# Approximate values from a learned model for real and hypothetical materials

We ran ML-r²SCAN+rVV10 with HSE06 band edges on tin(100)/zinc blende-structured silicon carbide (110) and found that its ΦBn is 0.5 eV.